Provenance: each value below was estimated by a machine-learned model emulating the named method, and none was calculated or measured. Some random noise has been added.

With the ML-predicted r2SCAN functional, the relaxed separation work for a film of Os(0001) on CaF2(111) (fluorite structure) with Cr impurities at 6.7e14 cm⁻² at the interface (remark: not checked against measurements) works out to about 1.0 J/m2.
Question: For an interface holding 1.1e15 atoms/cm² of O between In(101) and TaN(110) (rock salt structure) (remark: not checked against measurements), what is the relaxed separation work in ML-predicted r2SCAN? Answer: 0.22 J/m2.
The short answer is that the ML-predicted HSE06 capture energy (drop in energy on adding one neutral interstitial to the neutral cluster) for the defect in Ge (Fd-3m) made by adding the Pd_i defect to a cluster of one Sn substituted next to a vacancy is 2.37 eV.
Modelling a substitutional P atom at the interface that Si(111) forms with V3Sn (remark: an idealized interface) with ML-predicted r2SCAN, one finds that the energy of segregation (dopant at the optimal interface site minus dopant in the semiconductor) is -0.9 eV.
With ML-predicted r2SCAN, the dopant segregation energy for a single Cl interstitial at the junction of Y2In and Si(111) (remark: an idealized interface) is about -4.2 eV.
With ML-predicted r2SCAN, the relaxed work of separation for the Ag(111)/TiSi-ended Ti5Si3(10-11) (Mn5Si3 structure) interface after the addition of 0.47 ML of O (remark: not checked against measurements) is 0.8 J/m2.
